## I41/amd Sn(110) on Pnma Sb2Se3(100)
ML-r2SCAN+rVV10 with HSE06 band edges results
remark: this method failed a lab check
electron barrier height: 0.3 eV

## bilayer SiAs2Se6
ML-r2SCAN+rVV10 results
remark: this method failed a lab check
energy per unit area required to separate the layers: 0.28 J m-2

## HfTaZn6Cu6Pd12 (P2/m)
ML-r2SCAN results
free-carrier plasma frequency: 3.6 eV

## orthorhombic AlGaN2(010) [wurtzite (10-10)] on top of perovskite YScO3(001)
ML-r2SCAN+rVV10 with HSE06 band edges results
VBO (AlGaN2 − YScO3): 1.0 eV